# Learned estimates of DFT results (not simulated directly)

## Ca2AgGe3Au2 (space group P4/mmm)
ML-r2SCAN results
shear modulus: 30.2 GPa

## ZnSc2Ga2O7 (space group P-6m2)
ML-r2SCAN results
shear modulus: 69 GPa